Surrogate-model predictions

[ML-predicted r2SCAN+rVV10] orthorhombic SrSnO3 (010) on a tetragonal Zn3P2 (001) substrate: work of interfacial separation = 1.19 J m-2
[ML-predicted r2SCAN+rVV10] Cmmm Ta5B6(010) on Pm-3m BaNbO3(100): work of interfacial separation = 2.46 J m-2
[ML-predicted r2SCAN+rVV10] R-3m AgInO2(01-12) on R-3c GaF3(01-12): work of interfacial separation = 0.77 J m-2
[ML-predicted r2SCAN+rVV10] L12 VIr3 (111) on a hexagonal Ru (10-11) substrate: work of interfacial separation = 5.97 J m-2
[ML-predicted r2SCAN+rVV10] B-ended ScB2 (0001)/NiAl (110) interface (remark: this method has passed no lab check, and failed one on pairs that react): work of separation (WoS) = 4.06 J m-2
[ML-predicted r2SCAN+rVV10] P6/mmm YGa2(11-20) on P-3m1 MgO2H2(0001) (remark: this method failed a lab check: work of separation): work of interfacial separation = 0.59 J m-2
[ML-predicted r2SCAN+rVV10] fcc Ag (110) on a tetragonal Tb2O2Te (103) substrate (remark: this method failed a lab check: work of separation): work of interfacial separation = 1.02 J m-2
[ML-predicted r2SCAN+rVV10] orthorhombic TlI (001) on a monoclinic ZnWO4 (110) substrate: work of interfacial separation = 0.51 J m-2
[ML-predicted r2SCAN+rVV10] P63/mcm Hf5Ge3(10-10) on Pnnm RuSb2(110) (remark: this method failed a lab check: work of separation): work of interfacial separation = 2.67 J m-2
[ML-predicted r2SCAN+rVV10] hcp Er (0001) on a tetragonal CuAl2 (110) substrate: work of interfacial separation = 2.94 J m-2
[ML-predicted r2SCAN+rVV10] cubic LuPd (100) on a rock-salt TbAs (100) substrate: work of interfacial separation = 2.05 J m-2
[ML-predicted r2SCAN+rVV10] monoclinic LuNbO4 (010) on a SiO2 (110) (I-42d) substrate: work of interfacial separation = 2.32 J m-2
[ML-predicted r2SCAN+rVV10] cubic LaMg2 (110) on a bcc Ra (110) substrate: work of interfacial separation = 0.93 J m-2
[ML-predicted r2SCAN+rVV10] rhombohedral B6As (0001) on a 6H SiC (0001)A substrate: work of interfacial separation = 3.91 J m-2
[ML-predicted r2SCAN+rVV10] CsCl-type NdHg (111) on a cubic BaSe (100) substrate (remark: this method failed a lab check: work of separation): work of interfacial separation = 0.73 J m-2
[ML-predicted r2SCAN+rVV10] cubic LaS (100) on a cubic RbCl (100) substrate (remark: this method failed a lab check: work of separation): work of interfacial separation = 0.3 J m-2
[ML-predicted r2SCAN+rVV10] fcc Pt (110) on a cubic CdF2 (110) substrate (remark: this method failed a lab check: work of separation): work of interfacial separation = 1.1 J m-2
[ML-predicted r2SCAN+rVV10] antifluorite Mg2Si (111) on a rhombohedral RbErO2 (10-14) substrate: work of interfacial separation = 0.88 J m-2
[ML-predicted r2SCAN+rVV10] tetragonal CdZnTe2 (100) [zincblende (110)] on a cubic C (110) substrate: work of interfacial separation = 1.58 J m-2
[ML-predicted r2SCAN+rVV10] Ta2O5 (110)/In (101) interface (remark: this method failed a lab check: a work of adhesion's change between two substrates): work of separation (WoS) = 0.82 J m-2
[ML-predicted r2SCAN+rVV10] PdCoO2 (01−12)/Mg (0001) interface (remark: this method has passed no lab check, and failed one on pairs that react): work of separation (WoS) = 2.42 J m-2
[ML-predicted r2SCAN+rVV10] TaN (11-20) (P-62m) on a hexagonal SrCuAs (10-10) substrate (remark: this method failed a lab check: work of separation): work of interfacial separation = 1.17 J m-2
[ML-predicted r2SCAN+rVV10] hexagonal V2AlC (0001) on a rhombohedral KErTe2 (10-14) substrate (remark: this method failed a lab check: work of separation): work of interfacial separation = 1.81 J m-2
[ML-predicted r2SCAN+rVV10] marcasite-type CuSe2 (010) on a cubic TiNiSn (110) substrate (remark: this method failed a lab check: work of separation): work of interfacial separation = 2.14 J m-2